Machine-learning estimates, not calculations

[ML-predicted r²SCAN+rVV10] Ba2ZnSb2 (110) on RbSmSe2 (10-14): ideal work of separation = 0.4 J m⁻²
[ML-predicted r²SCAN+rVV10] TaAs2 (20-1) on Au (111): ideal work of separation = 1.8 J m⁻²
[ML-predicted r²SCAN+rVV10] R-3c Al2O3(0001) on R-3 ZnGeO3(0001): ideal work of separation = 2.1 J m⁻²
[ML-predicted r²SCAN+rVV10] LaSb (100) on Ti2InN (10-10): ideal work of separation = 1.1 J m⁻²
[ML-predicted r²SCAN+rVV10] BaO-terminated BaSnO3 (001)–Al (111) interface (remark: this method failed a lab check: a work of adhesion's change between two substrates): ideal work of separation = 1.1 J m⁻²
[ML-predicted r²SCAN+rVV10] ScB12 (110) on YNiSb (110) (remark: this method failed a lab check: work of separation): ideal work of separation = 2.7 J m⁻²
[ML-predicted r²SCAN+rVV10] Sn-terminated Zr2SnC (0001)–K (110) interface (remark: this method has passed no lab check, and failed one on pairs that react): ideal work of separation = 1.4 J m⁻²
[ML-predicted r²SCAN+rVV10] GeS (100) on InAs (111)A: ideal work of separation = 0.4 J m⁻²
[ML-predicted r²SCAN+rVV10] IrO2 (100) on AgGaTe2 (101) (remark: this method failed a lab check: work of separation): ideal work of separation = 1.5 J m⁻²
[ML-predicted r²SCAN+rVV10] Fm-3m YP(100) on P63/mmc Co(10-10): ideal work of separation = 2.6 J m⁻²
[ML-predicted r²SCAN+rVV10] Tc (0001) on Ti8C5 (01-15): ideal work of separation = 3.9 J m⁻²
[ML-predicted r²SCAN+rVV10] Hf3Ge (100) on TaN (10-10) [P-6m2]: ideal work of separation = 3.5 J m⁻²
[ML-predicted r²SCAN+rVV10] Re(0001) on Sr2TiO4(001) (K2NiF4 structure) (remark: this method failed a lab check: a work of adhesion's change between two substrates): ideal work of separation = 1.1 J m⁻²
[ML-predicted r²SCAN+rVV10] P4/mmm PdHg(101) on P63mc AlN(11-20) (remark: this method failed a lab check: work of separation): ideal work of separation = 1.3 J m⁻²
[ML-predicted r²SCAN+rVV10] Rh2O3 (001) on Ca2Nb2O7 (110): ideal work of separation = 1 J m⁻²
[ML-predicted r²SCAN+rVV10] P-6m2 WC(11-20) on Pm-3m HfRu(100): ideal work of separation = 4.7 J m⁻²